Surrogate-model predictions

Calculations on cubic calcium (110) on rhombohedral Ga3PO7 (11-20) with ML-estimated r²SCAN+rVV10 (remark: this method failed a lab check: work of separation) yield a work of interfacial separation of 3.42 J m-2.
Calculations on hexagonal Zr5Al3C (0001) on zinc-blende beryllium telluride (111)B with ML-estimated r²SCAN+rVV10 (remark: this method failed a lab check: work of separation) yield a work of interfacial separation of 2.33 J m-2.
With ML-estimated r²SCAN+rVV10, we obtain for cubic germanium (111) on tetragonal potassium tetrachloropalladate(II) (100) a work of interfacial separation of 0.28 J m-2.
With ML-estimated r²SCAN+rVV10, we obtain for hexagonal titanium (0001) on fcc palladium (111) a work of interfacial separation of 5.72 J m-2.
With ML-estimated r²SCAN+rVV10, we obtain for C2/m TaSb2(20-1) on Pm-3m ErMg(100) a work of interfacial separation of 2.6 J m-2.
Calculations on P4/mmm MnGa(001) on R-3m LiCoO2(10-14) with ML-estimated r²SCAN+rVV10 (remark: this method failed a lab check: work of separation) yield a work of interfacial separation of 3.31 J m-2.
With ML-estimated r²SCAN+rVV10, we obtain for Im-3m Fe(110) on P63/mmc Sr(10-10) a work of interfacial separation of 2.31 J m-2.
Calculations on cubic rubidium hydride (110) on orthorhombic Sr2SnS4 (010) with ML-estimated r²SCAN+rVV10 yield a work of interfacial separation of 0.7 J m-2.